Read every value below as a machine-learned estimate of what the stated method would give, not as a calculation or measurement. Some random noise has been added.

The short answer is that the estimated DFT-r2SCAN interfacial work of separation (both surfaces relaxed, impurity retained by the one that binds it more strongly) for NiAl (110) on NiSi (111) with S impurities at 5.3e14 cm⁻² where the two meet (remark: not checked against measurements) is 0.7 J m⁻².
Based on estimated DFT-HSE06, the binding energy of the added interstitial for the MgV complex in diamond cubic Si with a single Mn interstitial attached (remark: all defects neutral) is estimated at 2.6 eV.
The relaxed separation energy per unit area for the W (110)/Sc2O3 (110) interface after the addition of 0.44 ML of Ti (remark: not checked against measurements), according to estimated DFT-r2SCAN, is 2.72 J m⁻².
Next is a single As atom replacing Si in the interfacial region of Al (fcc)/SiGe (001) (remark: an idealized interface), where estimated DFT-r2SCAN puts the dopant segregation energy at -0.6 eV.
In the case of substitutional Zn on the Si site at the boundary between SiGe (110) and a film of Sb (arsenic type) (remark: an idealized interface), the segregation energy (best interface site versus semiconductor bulk, negative values favour pile-up) from estimated DFT-r2SCAN is about -1.1 eV.
Based on estimated DFT-HSE06, the binding energy (positive if they attract) (between neutral defects) for a Be substitutional on Ge next to a Sc substitutional on Ge in zinc blende Si0.5Ge0.5 (ordered mixed crystal) is estimated at 0.83 eV.
With the estimated DFT-HSE06 functional, the pairing energy (energy cost of separating the pair) for neutral pair from neutral constituents for a pair made of a Cr-for-Ge substitution and an interstitial Sc atom (Cr_{Ge}–Sc_{i}) in zincblende SiGe (F-43m, atomically ordered alloy) works out to 2.1 eV.
With estimated DFT-HSE06, the total binding energy (energy released on assembling the neutral cluster from isolated neutral defects) for a vacancy with two S and two Zn on neighbouring lattice sites in diamond cubic Si (Fd-3m) is 9.0 eV.
